{"formula": "amorphous Hf54Ni22Ti17Al7 oxide", "xc": "ML-r²SCAN+rVV10", "remark": "a learned potential made the glass", "modulus of elasticity [GPa]": 140}